Machine-learning estimates, not calculations

cubic VFeSb (100) covered by cubic Co3O4 (100) was studied in surrogate r²SCAN+rVV10, where its work of separation equals 3.87 J m⁻².

α-Ta (100) covered by C49 ZrSi2 (001) was studied in surrogate r²SCAN+rVV10, where its work of separation equals 3.95 J m⁻².

K(110) on BN(0001) (layered boron nitride structure) was studied in surrogate r²SCAN+rVV10 (remark: this method failed its lab check), where its work of separation equals 0.2 J m⁻².

Within surrogate r²SCAN+rVV10, cubic FeCo (110) covered by NaCl-type NdTe (100) is found to have a work of separation of 2.14 J m⁻².

Pm-3m MgAg(110) on P-62m Pd2Si(10-10) was studied in surrogate r²SCAN+rVV10, where its work of separation equals 2.52 J m⁻².

Ta(110) on Al-ended Nb2AlC(0001) (211 MAX structure) was studied in surrogate r²SCAN+rVV10 (remark: this method has passed no lab check, and failed one on pairs that react), where its work of separation equals 4.4 J m⁻².

Within surrogate r²SCAN+rVV10, cubic PbS (100) covered by orthorhombic RuB2 (001) (remark: this method failed a lab check: work of separation) is found to have a work of separation of 1.72 J m⁻².

Within surrogate r²SCAN+rVV10, cubic ZrRu (111) covered by trigonal Ti2O (0001) is found to have a work of separation of 4.96 J m⁻².

an Al (001)/B-terminated YB2 (0001) stack was studied in surrogate r²SCAN+rVV10 (remark: this method has passed no lab check, and failed one on pairs that react), where its work of separation equals 4.02 J m⁻².

Within surrogate r²SCAN+rVV10, cubic PbSe (100) covered by rhombohedral RbIO3 (11-20) is found to have a work of separation of 0.42 J m⁻².

Within surrogate r²SCAN+rVV10, rutile-type CoF2 (110) covered by tetragonal HfH2 (101) (remark: this method failed a lab check: work of separation) is found to have a work of separation of 1.17 J m⁻².

Within surrogate r²SCAN+rVV10, monoclinic HfZrO4 (001) [ferroelectric hafnia (100)] covered by cubic MgPd (100) (remark: this method failed a lab check: work of separation) is found to have a work of separation of 1.54 J m⁻².